Machine-learning estimates, not calculations

ML-predicted HSE06 run on monoclinic HfO2 (space group P21/c), Na_Hf-O_i pair finished: binding energy (positive if they attract) (Fermi level at the host's own trapped hole's level) = 0.55 eV